Estimated by a model fitted to DFT

hafnium(IV) oxide (HfO2) (Pca21), Si_Hf–C_i pair by surrogate HSE06 hybrid DFT -> association energy for neutral pair from neutral constituents (energy cost of separating the pair) 2.05 eV
zinc-blende gallium monoarsenide (F-43m), Cl_As–Li_i pair by estimated HSE06 hybrid DFT -> association energy for Cl_As (q = +2) + Li_i (q = +1) → (Cl_As–Li_i) (q = +3) (energy cost of separating the pair) -0.62 eV
quartz (silicon(IV) oxide) (P3221), Li_Si–Li_i pair by ML-HSE06 hybrid DFT -> association energy for Fermi energy at mid-gap (energy cost of separating the pair) 3.38 eV
rutile SnO2 (P42/mnm), Ge on Sn's site next to Na on Sn's site by ML-predicted HSE06 hybrid DFT -> association energy for neutral pair from neutral constituents (energy cost of separating the pair) 0.81 eV